crystal & symmetry & case & method & lattice thermal conductivity in 100 nm grains [W/(m K)] \\
\hline
K$_{2}$Ge$_{2}$Pt$_{2}$W$_{2}$O$_{15}$ & I4$_{1}$/a, tetragonal & at a temperature of 300 K & ML-r2SCAN meta-GGA & 1.55 \\
strontium phosphide (SrP$_{5}$) & P2$_{1}$, monoclinic & at a temperature of 300 K & ML-r2SCAN meta-GGA & 1.10 \\
Ga$_{2}$GeTe & I$\bar{4}$2d, tetragonal & at a temperature of 300 K & ML-r2SCAN+rVV10 & 5.1 \\
Cd$_{2}$GeSiAs$_{4}$ & I$\bar{4}$, tetragonal & at a temperature of 300 K & ML-r2SCAN+rVV10 & 2.75 \\
magnesium gallium zirconium nitride (MgGa$_{2}$ZrN$_{4}$) & I$\bar{4}$2m, tetragonal & at a temperature of 300 K & ML-r2SCAN meta-GGA & 20.0 \\
gadolinium cadmium oxide (GdCdO$_{3}$) & Ama2, orthorhombic & at a temperature of 300 K & ML-r2SCAN meta-GGA & 2.51 \\
hafnium cobalt arsenide (HfCoAs) & F$\bar{4}$3m, cubic & at a temperature of 300 K & ML-r2SCAN meta-GGA & 11.4 \\
lutetium bismuth selenide (LuBiSe$_{4}$) & C2/c, monoclinic & at a temperature of 300 K & ML-r2SCAN meta-GGA & 0.99 \\